* intermetallic Au4Zn2Sn5 (20-1) (space group C2/m, no. 12): ML-r²SCAN azimuthally averaged tensile surface stress 0.54 N/m
* calcium cadmium sulfide Ca2CdS3 (space group P-3m1, no. 164), (0001) surface plane: ML-r²SCAN azimuthally averaged tensile surface stress -0.39 N/m
* AgErAsO6 (11-2) (space group C2/c, no. 15): ML-r²SCAN azimuthally averaged tensile surface stress 0.80 N/m
* InBi (space group P4/nmm), (001) surface: ML-r²SCAN+rVV10 azimuthally averaged tensile surface stress 0.47 N/m